All results below come from a machine-learned surrogate that estimates what the named method would give; none is a calculation or measurement. Some random noise has been added.

Using ML-estimated r2SCAN+rVV10, we find that the relaxed separation work for the Pd(001)/C-ended tungsten carbide-type WC(0001) interface with an amount of F equivalent to 0.42 ML (remark: this method has passed no lab check, and failed one on pairs that react) is 2.0 J/m².
What does ML-estimated r2SCAN give for the relaxed separation energy per unit area of an overlayer of Nb(110) on Ta2C(01-11) (anti-CdI2 structure) with Cr at an areal density of 12.6 nm^-2 at the buried interface (remark: not checked against measurements)? about 4.2 J/m2.
The ML-estimated r2SCAN data give the interfacial work of separation for Pd(001) on rutile-type RuO2(101) with an amount of C equivalent to 0.20 ML where the two meet (remark: not checked against measurements) as about 1.22 J/m².
The value we adopt for the ML-estimated r2SCAN relaxed interfacial work of separation of the W(110)/HfO2(210) (polar orthorhombic hafnia structure) interface after the addition of Cl at a dose of 3.5e14 cm^-2 (remark: not checked against measurements) is 0.17 J/m².
Next is the Ru(0001)/tugarinovite-type MoO2(-101) interface after the addition of 3.7e14 atoms/cm² of Cl (remark: not checked against measurements), where ML-estimated r2SCAN puts the relaxed separation energy per unit area at 0.4 J/m².
Modelling the Pd(111)/tetragonal zirconia-type HfO2(101) stack with 1/4 ML of Zr between the layers (remark: not checked against measurements) with ML-estimated r2SCAN, one finds that the work of separation (relaxed separated slabs minus the joined interface, per unit area, with the impurity on its preferred side) is 1.40 J/m².
The ML-estimated r2SCAN+rVV10 prediction for the impurity-modified work of separation of a film of W(110) on ScB2(10-11) (aluminium diboride structure) with 3.6e14 S atoms per square centimetre at the interface (remark: this method has passed no lab check, and failed one on pairs that react) is about 2.06 J/m².
The entry for a layer of Cu(111) on a substrate of HfO2(111) (baddeleyite structure) with S at a dose of 8.2e14 cm^-2 sandwiched between them (remark: this method failed a lab check: a work of adhesion's change between two substrates) records the ML-estimated r2SCAN+rVV10 relaxed film-substrate work of separation as about 0.7 J/m².
